Surrogate-model predictions

At the surrogate r2SCAN+rVV10 level, RuGe(110) on a Ca₂SnO₄(101) substrate shows an ideal work of separation of 1.2 J/m2.

According to surrogate r2SCAN+rVV10, Fm-3m Ni(110) on Fm-3m ZrB12(110) has an ideal work of separation of 4.7 J/m2.

According to surrogate r2SCAN+rVV10, VH₂(110) on a HgCdO₂(100) substrate (remark: this method failed a lab check: work of separation) has an ideal work of separation of 1.9 J/m2.

At the surrogate r2SCAN+rVV10 level, ThNi₂(0001) on a monoclinic Ga₂O₃(100) substrate (remark: this method failed a lab check: work of separation) shows an ideal work of separation of 1.9 J/m2.